# Values estimated by a neural network for known or invented materials

| Compound | Theory | Interface energy [J m⁻²] |
|---|---|---|
| film of TiAl₂ on AlGaN₂ (101̄0) | ML-DFT (r2SCAN) | 0.85 |